Machine-learning estimates, not calculations

{"compound": "monoclinic HfO2", "space_group": "P21/c", "system": "F on O's site next to interstitial Ni", "method": "ML-predicted HSE06", "binding energy Eb (positive = bound) for F_O⁺ + Ni_i⁻ → (F_O–Ni_i)⁰ [eV]": 0.58}